Machine-learning estimates, not calculations

{"compound": "hexagonal YCo5(0001)/hexagonal GaS(0001) interface", "method": "ML-r2SCAN+rVV10", "remark": "this method failed a lab check: work of separation", "work of separation (WoS) [J/m2]": 1.13}
{"compound": "monoclinic TaSe3(10-2)/cubic LaPb3(110) interface", "method": "ML-r2SCAN+rVV10", "work of separation (WoS) [J/m2]": 1.27}
{"compound": "rhombohedral Ni3C(10-14)/cubic AlAs(110) interface", "method": "ML-r2SCAN+rVV10", "remark": "this method failed a lab check: work of separation", "work of separation (WoS) [J/m2]": 2.92}
{"compound": "rhombohedral MgPSe3(0001)/rhombohedral B6As(01-12) interface", "method": "ML-r2SCAN+rVV10", "work of separation (WoS) [J/m2]": 1.13}
{"compound": "cubic FeNi3(110)/orthorhombic Sr2SnS4(100) interface", "method": "ML-r2SCAN+rVV10", "remark": "this method failed a lab check: work of separation", "work of separation (WoS) [J/m2]": 1.52}
{"compound": "cubic Au(100)/rhombohedral RbLaS2(10-11) interface", "method": "ML-r2SCAN+rVV10", "remark": "this method failed a lab check: work of separation", "work of separation (WoS) [J/m2]": 0.72}
{"compound": "hexagonal Ti2AlC(0001)/hexagonal Ba4Ta2O9(10-10) interface", "method": "ML-r2SCAN+rVV10", "remark": "this method failed a lab check: work of separation", "work of separation (WoS) [J/m2]": 0.93}
{"compound": "tetragonal Gd2BiO2(001)/orthorhombic IrGe(001) interface", "method": "ML-r2SCAN+rVV10", "work of separation (WoS) [J/m2]": 2.82}
{"compound": "TiO2(101) [P42/mnm]/tetragonal KAgO(110) interface", "method": "ML-r2SCAN+rVV10", "work of separation (WoS) [J/m2]": 0.82}
{"compound": "cubic MgS(100)/monoclinic Al2O3(100) interface", "method": "ML-r2SCAN+rVV10", "work of separation (WoS) [J/m2]": 0.35}
{"compound": "hexagonal AlB2(10-11)/tetragonal CoGa3(001) interface", "method": "ML-r2SCAN+rVV10", "work of separation (WoS) [J/m2]": 2.87}
{"compound": "cubic Pd(100)/cubic InTe(100) interface", "method": "ML-r2SCAN+rVV10", "work of separation (WoS) [J/m2]": 2.39}
{"compound": "trigonal ZrTe2(0001)/monoclinic TaS3(10-2) interface", "method": "ML-r2SCAN+rVV10", "work of separation (WoS) [J/m2]": 0.2}
{"compound": "Ibam SiSe2(110) on Fm-3m SrO(100)", "method": "ML-r2SCAN+rVV10", "work of separation (WoS) [J/m2]": 0.24}
{"compound": "cubic Co2FeAl(111)/orthorhombic PtSi(101) interface", "method": "ML-r2SCAN+rVV10", "work of separation (WoS) [J/m2]": 4.28}
{"compound": "cubic HoTe(100)/rhombohedral RbTbSe2(0001) interface", "method": "ML-r2SCAN+rVV10", "remark": "this method failed a lab check: work of separation", "work of separation (WoS) [J/m2]": 0.23}